Values estimated by a neural network for real and hypothetical materials:

Task: estimate the ML-r²SCAN+rVV10 result for Na2Tl2AgBiBrCl7 [P3].
Answer: estimated E_gap 2.99 eV

Task: estimate the ML-r²SCAN+rVV10 result for Hg5O4S(01-11) [P3m1].
Answer: surface energy 0.39 J/m^2

Q: What does an ML model of the study of a defect (r²SCAN+rVV10, against HSE06's band edges) give for substitutional N on the S site (N_S) in WS2 [P6_3/mmc] (remark: further charges may be stable)?
A: The ΔE_f of the defect at midgap under optimal growth conditions for its formation is 0.86 eV.

Q: What does ML-r²SCAN+rVV10 give for GeSiAs2 [P2/m] (remark: without LO-TO splitting)?
A: The highest Γ-point phonon frequency is 452 cm⁻¹.

Q: What does ML-r²SCAN+rVV10 with HSE06 band edges give for I4/mcm Mo5Si3(110) on I4/mmm Pr2O2Te(103) (remark: this method failed a lab check; 4f levels left out)?
A: The n-type Schottky barrier is 0.88 eV.

Task: estimate the ML-r²SCAN+rVV10 with HSE06 band edges result for a vacant Rb site (Va_Rb) in Rb6Li3Be2Nb3S14 [P2/m] (remark: further charges may be stable).
Answer: (0/1-) acceptor level above the valence band 0.72 eV

Q: What does ML-r2SCAN meta-GGA give for Sn and Rh on each other's sites in Ca2RhSn2 [C2/m] (charge: 0)?
A: The site-exchange energy for two neighboring atoms is 1.40 eV.

Q: What does ML-r2SCAN meta-GGA give for Y2V11GaPd2Pt [P4/mmm]?
A: The plasma frequency is 2.23 eV.

Task: estimate the ML-HSE06 hybrid DFT result for substitutional K on the C site (K_C) in C4H6HgN8S2 [P2_1/c] (remark: further charges may be stable).
Answer: (0/1-) acceptor level above the valence band 1.86 eV

Task: estimate the ML-HSE06 hybrid DFT result for Rb6Te2S [Immm].
Answer: estimated E_gap 2.65 eV

Q: What does ML-r2SCAN meta-GGA give for RbLi4NbO5 [P-1] (300 K)?
A: The monoisotopic lattice thermal conductivity is 2.77 W/(m K).

Q: What does ML-r²SCAN, averaged at 300 K, over all directions give for SrCaNb2O7 [Imma]?
A: The average effective mass of holes is 2.45 mₑ.

Task: estimate the ML model of a dielectric-dependent hybrid + spin-orbit coupling result for the junction between KTaO3 and LaScO3 on a (001) KNb0.75Sb0.25O3 substrate (remark: this method failed a lab check).
Answer: barrier height for electrons going from KTaO3 to LaScO3 2.57 eV

Task: estimate the ML-r2SCAN meta-GGA result for non-crystalline Ni79Ga9B12 (remark: a learned potential made the glass; the modulus is about 15% above a fully relaxed glass's).
Answer: E-modulus 119 GPa

Q: What does ML-r2SCAN meta-GGA give for MgMnVS4 [Imm2]?
A: The estimated E_gap is 0.00 eV.

Q: What does ML-r2SCAN meta-GGA give for Sr3Pt7Si2(10-14) [R-3m]?
A: The workfunction is 3.27 eV.

Task: estimate the ML-r²SCAN+rVV10 result for SrNbO3 (010) on Ba2In2O5 (100) (remark: this method failed a lab check).
Answer: interface separation energy 2.59 J/m^2

Task: estimate the ML-r²SCAN with HSE06 band edges result for substitutional C on the Te site (C_Te) in YCuTeS [P2_1/c] (optimal growth conditions for forming the defect) (remark: further charges may be stable).
Answer: defect formation energy at mid-gap 3.93 eV

Task: estimate the ML-r2SCAN meta-GGA result for the ScPt3/GaAs (110) contact.
Answer: energy per unit interface area 0.54 J/m^2

Q: What does ML-r²SCAN+rVV10 give for the RuAl (110)/ZrS2 monolayer junction?
A: The unrelaxed W_sep is 1.99 J/m^2.

Task: estimate the ML-HSE06 hybrid DFT result for La3Pd3Ge4 [I-43d].
Answer: estimated E_gap 0.00 eV

Task: estimate the ML-r2SCAN meta-GGA result for CuNi2Se4 [Fd-3m].
Answer: average linear thermal expansion coefficient at 300 K 10.9 ppm/°C

Q: What does ML-r2SCAN meta-GGA give for Sr3Sc(AcO3)3(10-11) [R-3]?
A: The surface energy is 0.97 J/m^2.

Q: What does ML-r²SCAN with HSE06 band edges give for the W2B/GaN (0001) contact (remark: this method failed a lab check)?
A: The n-type Schottky barrier is 0.70 eV.